hexagonal cadmium selenide (11-20) with a hexagonal magnesium(0001) overlayer, lattice match 4 was studied in ML-r2SCAN+rVV10 with HSE06 band edges (remark: this method failed a lab check), where its φBn equals -0.24 eV.

tetragonal copper gallium telluride (110) with an antiperovskite Ti3InN(110) overlayer was studied in ML-r2SCAN+rVV10 with HSE06 band edges (remark: this method failed a lab check), where its φBn equals 0.74 eV.

α-B6O(0001) with a L10 platinum manganese (101) overlayer was studied in ML-r2SCAN+rVV10 with HSE06 band edges (remark: this method failed a lab check), where its φBn equals 0.63 eV.

cubic aluminum phosphide (111)A with a cubic lanthanum hexaboride (111) overlayer was studied in ML-r2SCAN+rVV10 with HSE06 band edges (remark: this method failed a lab check), where its φBn equals 0.72 eV.

Within ML-r2SCAN+rVV10 with HSE06 band edges, P-6m2 MoP(10-11) on P41212 SiO2(001) (remark: this method failed a lab check) is found to have a φBn of 3.53 eV.

Within ML-r2SCAN+rVV10 with HSE06 band edges, tetragonal tungsten trioxide (001) with a cubic scandium antimonide (100) overlayer, lattice match 2 (remark: this method failed a lab check) is found to have a φBn of -0.66 eV.

Within ML-r2SCAN+rVV10 with HSE06 band edges, tetragonal Sr4P2O(001) with an orthorhombic zirconium monosilicide (010) overlayer (remark: this method failed a lab check) is found to have a φBn of 0.66 eV.

monoclinic zinc metasilicate (010) with a CsCl-type NdCd(111) overlayer was studied in ML-r2SCAN+rVV10 with HSE06 band edges (remark: this method failed a lab check; 4f levels left out), where its φBn equals 1.00 eV.

I41/amd Sn(100) on Fm-3m MgO(100) was studied in ML-r2SCAN+rVV10 with HSE06 band edges (remark: this method failed a lab check), where its φBn equals 4.08 eV.

orthorhombic barium germanate (001) with a fcc gold(100) overlayer was studied in ML-r2SCAN+rVV10 with HSE06 band edges (remark: this method failed a lab check), where its φBn equals 2.34 eV.

Within ML-r2SCAN+rVV10 with HSE06 band edges, tetragonal silver indium selenide (110) with a hexagonal zirconium(0001) overlayer (remark: this method failed a lab check) is found to have a φBn of -0.36 eV.

Within ML-r2SCAN+rVV10 with HSE06 band edges, cubic zinc sulfide (110) with a trigonal tantalum hemicarbide (0001) overlayer (remark: this method failed a lab check) is found to have a φBn of 0.69 eV.

hexagonal boron nitride (0001) with an orthorhombic platinum digermanide (010) overlayer was studied in ML-r2SCAN+rVV10 with HSE06 band edges (remark: this method failed a lab check), where its φBn equals 3.08 eV.

Within ML-r2SCAN+rVV10 with HSE06 band edges, tetragonal barium ditelluride (100) with a fcc copper(100) overlayer (remark: this method failed a lab check) is found to have a φBn of 0.92 eV.

Within ML-r2SCAN+rVV10 with HSE06 band edges, tetragonal germanium dioxide (110) with a trigonal hafnium ditelluride (0001) overlayer (remark: this method failed a lab check) is found to have a φBn of 0.13 eV.

P21/c Pd7Se2(001) on P4/nmm LaCuOSe(101) was studied in ML-r2SCAN+rVV10 with HSE06 band edges (remark: this method failed a lab check), where its φBn equals 1.98 eV.

Within ML-r2SCAN+rVV10 with HSE06 band edges, rhombohedral copper aluminum oxide (01-12) with a hexagonal copper(II) sulfide (0001) overlayer (remark: this method failed a lab check) is found to have a φBn of 1.31 eV.

Within ML-r2SCAN+rVV10 with HSE06 band edges, orthorhombic lead zirconate (001) with a bcc chromium(100) overlayer (remark: this method failed a lab check) is found to have a φBn of 0.29 eV.

monoclinic magnesium molybdate (110) with a tetragonal pentatungsten trisilicide (101) overlayer was studied in ML-r2SCAN+rVV10 with HSE06 band edges (remark: this method failed a lab check), where its φBn equals 1.04 eV.

Within ML-r2SCAN+rVV10 with HSE06 band edges, rhombohedral CuRhO2(01-12) with a tetragonal Zr2Ni(211) overlayer (remark: this method failed a lab check) is found to have a φBn of 1.02 eV.

Within ML-r2SCAN+rVV10 with HSE06 band edges, Nd2SSe2(0001) [R3m] with a 1T-PtTe2(0001) overlayer (remark: this method failed a lab check; 4f levels left out) is found to have a φBn of 0.53 eV.

Within ML-r2SCAN+rVV10 with HSE06 band edges, cubic gallium antimonide (110) with a MAX-phase Ti2AlN(0001) overlayer (remark: this method failed a lab check) is found to have a φBn of 0.30 eV.

Within ML-r2SCAN+rVV10 with HSE06 band edges, Fm-3m NdTe(100) on R-3m Ba3As2O8(01-12) (remark: this method failed a lab check; 4f levels left out) is found to have a φBn of 0.92 eV.

rhombohedral cesium oxide (0001) with a bcc niobium(100) overlayer was studied in ML-r2SCAN+rVV10 with HSE06 band edges (remark: this method failed a lab check), where its φBn equals 1.66 eV.